Calculated results with some random noise added

| Crystal | Space group | System | Functional | Remark | Result |
|---|---|---|---|---|---|
| Si-I | - | Sb occupying one Si site directly beside one Sb atom in place of a host Si atom | approximate HSE06 | - | binding energy for E_F pinned at the valence band's top -0.2 eV |
| cubic InP | F-43m | P_In-P_In pair | approximate HSE06 | at or just beyond a band edge in HSE06 | transition level above valence band (+3/+2) -0.2 eV |
| HfO2 | Pca21 | Zr_Hf-V_O pair | approximate HSE06 | - | transition level above valence band (+2/+1) 3.86 eV |
| rutile GeO2 | P42/mnm | complex of Sb replacing a Ge atom and a Si_Ge substitution | approximate HSE06 | - | charge-conserving binding energy for Sb_Ge(+1) + Si_Ge(0) → Sb_Ge–Si_Ge(+1) 0.11 eV |